Crystal  Symmetry  System  Theory  Lattice thermal conductivity [W/(m K)]
triclinic PNbF6  P-1  at 300 K  ML-r²SCAN+U  1.37
GeSe  Cmc21  at 300 K  ML-r²SCAN+rVV10  5.3
Bi3ScS6  R-3  at 300 K  ML-r²SCAN  1.18
trigonal NaCu3S2  P-3m1  at 300 K  ML-r²SCAN+rVV10  1.48
tetragonal Mg2GeO4  P4122  at 300 K  ML-r²SCAN  19.9
orthorhombic ordered Sb2Te0.5S2.5  Pmc21  at 300 K  ML-r²SCAN  1.01
monoclinic Nb2In3O8  C2/m  at 300 K  ML-r²SCAN+U  5.5
rhombohedral LaMgSbS  R-3m  at 300 K  ML-r²SCAN+rVV10  4.4
As6S5O10  Fdd2  at 300 K  ML-r²SCAN  0.65
monoclinic Ag2Al2TeSe3  C2  at 300 K  ML-r²SCAN+rVV10  0.68
Mn8V4As6Pb3O38  C2/c  at 300 K  ML-r²SCAN+U  1.44
monoclinic NiZnSi2O6  C2/c  at 300 K  ML-r²SCAN+U  7.5